In place of calculations or measurements, all entries below give a machine-learned model's estimate of what the named method would yield. Some random noise has been added.

For the binding energy (positive if they attract) (between neutral defects) of a Br–Cl defect pair (Br_Ge–Clᵢ) in α-Ge, ML-HSE06 yields about 2.5 eV.
The association energy (neutral pair from neutral constituents, isolated defects minus complex) obtained with ML-HSE06 for a pair made of Co at a substitutional site and the Pt interstitial in diamond cubic elemental silicon is 1.8 eV.
For interstitial Cl next to interstitial Li in diamond-cubic Ge (Fd-3m), the association energy (neutral pair from neutral constituents, energy released on pairing) expected from ML-HSE06 is -0.05 eV.
The table lists the ML-HSE06 full dissociation energy (cost of separating the cluster into a vacancy and individual dopants, all neutral) for a cluster of one As and one P substituted next to a vacancy in diamond cubic silicon as 3.2 eV.
In this work, the binding energy (positive if they attract) (between neutral defects) for Ag on Ge's site next to interstitial Fe in diamond-cubic Ge (Fd-3m) at the ML-HSE06 level is 1.4 eV.
The predicted binding energy (positive if they attract) (between neutral defects) for Na on Ge's site next to S on Si's site in zinc-blende SiGe (F-43m, an ordered alloy), using ML-HSE06, is 3.2 eV.
ML-HSE06 predicts the association energy (neutral defects, energy released on pairing) for a pair made of cadmium substituting for silicon and copper substituting for silicon in zincblende SiGe (long-range-ordered alloy) to be about 0.4 eV.
